Neural-network predictions for materials that may not exist (not first-principles results):

At the ML-r2SCAN level, tetragonal La$_8$InFe$_3$Cu$_3$Ge$_{10}$ (space group P$\bar{4}$m2, #115) shows an estimated E$_g$ of 0.00 eV.
According to ML-r²SCAN+rVV10 with HSE06 band edges, SnF$_4$(001) [I4/mmm] with an YGe(010) [Cmcm] overlayer (remark: this method failed a lab check) has an electron Schottky barrier of -0.01 eV.
According to ML-HSE06, Cu3Ca2RhO6 (space group C2/m) has an estimated E$_g$ of 1.86 eV.
At the ML-r2SCAN level, orthorhombic TlIn(SeO$_3$)$_2$ (space group Pnma, #62) (remark: without LO-TO splitting) shows a maximum zone-center phonon frequency (no LO-TO splitting) of 852 cm^-1.
According to ML-r2SCAN, orthorhombic ordered Zr$_{0.5}$Ti$_{0.5}$N (space group C222, #21) has an orientation-averaged linear expansion coefficient α(300 K) of 6.9 ppm/°C.
At the ML-PBEsol level, hexagonal trivanadium tetrasulfide (space group P6$_3$/m, #176) shows a bulk elastic modulus of 94 GPa.
At the ML-DD-r²SCANH with spin-orbit coupling level, cubic Rb$_3$BiS$_3$ (space group P2$_1$3, #198) shows an estimated E$_g$ of 4.17 eV.
According to ML-r2SCAN, a neutral S monovacancy (VS) in cubic PdCo$_2$S$_4$ (space group Fd$\bar{3}$m, #227) (S-rich) has a formation enthalpy of 2.16 eV.
At the ML-r²SCAN+U and HSE06 level, monoclinic ZnCoAlTe$_4$ (space group C2, #5) shows a static relative permittivity of 11.5.
According to ML-r2SCAN, monoclinic Be$_2$Te$_3$S$_8$ (space group C2/c, #15) has a high-frequency relative permittivity of 8.3.
At the ML model of the study of a defect (r²SCAN+rVV10, against HSE06's band edges) level, a B interstitial defect (B$_{i}$) in monoclinic Rb$_4$LiSc$_2$CuP$_4$ (space group P2$_1$, #4) (remark: further charges may be stable) shows a defect formation energy (DFE) with E$_F$ at the center of the band gap, under defect-favoring growth conditions of 3.10 eV.
At the ML model of a dielectric-dependent hybrid+SOC level, the BaSn$_{0.5}$Ti$_{0.5}$O$_3$/BaSnO$_3$ interface grown on BaTiO$_3$(001) (remark: this method failed a lab check) shows a valence band discontinuity ΔE$_v$ (positive if higher in BaSn$_{0.5}$Ti$_{0.5}$O$_3$) of 0.36 eV.
According to ML-r²SCAN+rVV10, HfSi$_2$(010) [Cmcm]/ZnTe(110) [F$\bar{4}$3m] (remark: this method failed a lab check) has a work of separation per unit area of 1.36 J m⁻².
According to ML-r²SCAN+rVV10, the (001) facet of monoclinic Al$_2$SeF$_4$ (space group P2$_1$, #4) has a surface energy γ of 0.63 J m⁻².
At the ML-r2SCAN level, the (10$\bar{1}$1) facet of rhombohedral Lu$_6$IrO$_{12}$ (space group R$\bar{3}$, #148) (from the bulk band edges) shows an E$_{vac}$ − E$_{VBM}$ of 6.16 eV.
At the ML-HSE06+D3 level, AsH2 (space group P21/m) shows an estimated E$_g$ of 2.91 eV.
At the ML-r²SCAN+U level, CaFe2(V2O7)2 (space group P-1) shows an effective mass of holes of 8.7 mₑ.
According to ML-HSE06, ONi2AuN (space group P4/mmm) has an estimated E$_g$ of 0.00 eV.
At the ML-r²SCAN+rVV10 with HSE06 band edges level, the VN(100)/1L-ZrSe$_2$ contact (remark: this method failed a lab check) shows an electron Schottky barrier of 0.24 eV.
At the ML-HSE06 level, orthorhombic Ba$_2$Sb$_2$O$_7$ (space group Imma, #74) shows a static relative permittivity of 15.3.
At the ML-r2SCAN level, cubic Y$_3$Ni$_4$Ga$_4$ (space group I$\bar{4}$3m, #217) shows a bulk elastic modulus of 109 GPa.
At the ML-r²SCAN+U level, tetragonal Sr$_3$VO$_5$ (space group I4/mcm, #140) shows an electron effective mass m* of 6.8 mₑ.
At the ML-r2SCAN level, the Pt$_3$Mn/amorphous ZrO$_2$ interface, interfacial oxygen 4.5 nm⁻² (remark: a learned potential made the glass) shows an unrelaxed work of separation of 2.61 J m⁻².
According to ML-r²SCAN+rVV10, Cs2ZrB4N2O6 (space group C2/c) has an effective mass of holes of 2.67 mₑ.